Approximate values from a learned model for materials that may not exist (not calculations).

ML-DFT-r2SCAN run on orthorhombic Mn6AlGe [Amm2] finished: elastic shear modulus = 59 GPa